formula  symmetry  method  interband ε2 at 5 eV
tetragonal Y₅Ir₄Cu  P4/mmm, no. 123  ML-r2SCAN  10.8
tetragonal Ba₂In₇Pd₄  I4/mmm, no. 139  ML-r2SCAN  5.06
tetragonal Al₃In₁₂Ag₁₇Au₃  P4/mmm, no. 123  ML-r2SCAN  2.88
orthorhombic YZr₅Zn₆  Immm, no. 71  ML-r2SCAN  6.33
tetragonal Mn₆In₃Ni₇TePd₆  I4/mmm, no. 139  ML-r2SCAN  6.93
monoclinic Zr₂CuAgGa₂  C2/m, no. 12  ML-r2SCAN  11.3
tetragonal Sc₂MoMn  P4mm, no. 99  ML-r2SCAN  8.22
V3Zn6Ni7RuRh5  Immm  ML-r2SCAN  6.56
Pt5ZnIn4  P4/mmm  ML-r2SCAN  7.45
Sr8Pd5Au  I-4  ML-r2SCAN  3.13
CaPtAu5  P4  ML-r2SCAN  5.39
cubic ZnCu₉Ir₃Pd₃  Im3̄, no. 204  ML-r2SCAN  5.66
monoclinic Y₄PdPSe₂  P2/m, no. 10  ML-r2SCAN  7.96
rhombohedral Ba₉Sr₃Ni₅Rh  R3̄m, no. 166  ML-r2SCAN+rVV10  1.98
rhombohedral Mg₃Pd₃Cu  R3̄m, no. 166  ML-r2SCAN  4.03
monoclinic ordered CaMg₂Al₀.₅In₀.₅Sn₂  P2₁/m, no. 11  ML-r2SCAN  4.26